Task: estimate the ML-r2SCAN+rVV10 result for Rb3Os2Br9 (P63/mmc).
Answer: K_0 17.9 GPa

Q: What does ML-r2SCAN give for the (110) surface of Ti2MoTl (Cmcm)?
A: The E_surf is 1.66 J/m².

Q: What does ML-HSE06 give for an I-on-Si substitution in Cu2SiTe3 (Cc) (remark: further charges may be stable)?
A: The (-/0) defect level above the top of the valence band is 0.32 eV.

Q: What does ML-r2SCAN give for CaRh5Sn(112) (I-4m2)?
A: The E_surf is 1.58 J/m².

Task: estimate the ML-r2SCAN+rVV10 result for SrZn3SiAs4 (I-42d) (remark: without LO-TO splitting).
Answer: highest optical phonon frequency at Γ 386 cm⁻¹

Task: estimate the ML-r2SCAN+rVV10 result for La3Hf3Te5S4 (F-43m).
Answer: heat of formation -1.70 eV per atom

Q: What does ML-r2SCAN+rVV10 give for a-BaO-Ta2O5 (molar ratio 75.8:24.2) (remark: a learned potential made the glass)?
A: The density ρ is 6.32 g/cc.

Task: estimate the ML-r2SCAN+rVV10 result for WSe2 monolayer supported on NiTe2.
Answer: unrelaxed work of separation W_sep 0.30 J/m²

Q: What does an ML model of a dielectric-dependent hybrid+SOC give for the β-In0.25Al0.75GaO3/β-Al0.75In0.5Ga0.75O3 heterojunction, coherently strained to (−201)-oriented β-Al0.5Ga1.5O3 (remark: this method failed a lab check)?
A: The valence band lineup (β-Al0.75In0.25GaO3 measured from β-Al0.75In0.5Ga0.75O3) is -0.26 eV.

Q: What does ML-r2SCAN give for La6PtAg5 (Cmmm)?
A: The predicted E_gap is 0.00 eV.

Task: estimate the ML-r2SCAN+rVV10 result for amorphous Al60Ba23Ta17 oxide (remark: a learned potential made the glass).
Answer: formation energy E_f -3.24 eV per atom

Q: What does ML-HSE06 give for As on In's site in InAl2As3 (Cc) (remark: further charges may be stable)?
A: The (0/+) defect level above the top of the valence band is 0.92 eV.

Q: What does ML-r2SCAN+U give for HfZrMn2Sn2O12 (Pm)?
A: The K_0 is 206 GPa.

Q: What does ML-r2SCAN+rVV10 with HSE06 band edges give for Sn on the K site in KLiSn2Te3 (P63/mmc) (remark: further charges may be stable)?
A: The (0/+) defect level above the top of the valence band is 0.75 eV.

Q: What does ML-r2SCAN+rVV10 give for a-Al95H5 (ρ = 2.555 g/cm³) (remark: a learned potential made the glass)?
A: The formation energy E_f is 0.15 eV per atom.

Q: What does ML-r2SCAN+D4 give for Ba2Ti2BiO7F (P-1)?
A: The shear modulus is 37.2 GPa.

Task: estimate the ML-r2SCAN+rVV10 result for the rhombohedral NiS(10-11)/tetragonal Cu2ZnSnS4(001) interface, fit 2 (remark: this method failed a lab check).
Answer: work of separation 1.08 J/m²

Task: estimate the ML-r2SCAN+rVV10 result for a-Ta2O5-BaO (38.7 mol% BaO, balance Ta2O5) (remark: a learned potential made the glass).
Answer: Young modulus 71 GPa

Task: estimate the ML-HSE06+SOC result for the Al0.1875In0.8125P/InP0.25As0.75 heterojunction, coherently strained to (001)-oriented GaSb (remark: this method failed a lab check).
Answer: conduction band lineup (InAs0.75P0.25 measured from In0.8125Al0.1875P) -0.55 eV

Q: What does ML-r2SCAN give for the Ir_Fe + Fe_Ir antisite pair in Zr2Fe3Ir (R-3m) (charge: 0)?
A: The energy cost of swapping two nearby atoms is 0.51 eV.

Q: What does ML-r2SCAN+rVV10 give for amorphous Lu91Ta4Mg5 oxynitride with 14% N (remark: a learned potential made the glass)?
A: The density ρ is 9.19 g/cc.

Q: What does ML-r2SCAN with HSE06 band edges give for a Si-on-Hf substitution in polar orthorhombic hafnium(IV) oxide (Pca21) (in the growth regime where the defect forms most readily) (remark: further charges may be stable)?
A: The defect formation energy E^f for a mid-gap Fermi level is 3.10 eV.

Task: estimate the ML-G0W0 with spin-orbit coupling result for KTlHgS2 (P2/c).
Answer: predicted E_gap 2.45 eV

Q: What does ML-HSE06 on a learned potential's paths give for Ga migration by the vacancy mechanism in KGaCr2O8 (C2/m) (charge: 2, path: the easiest)?
A: The migration barrier is 1.75 eV.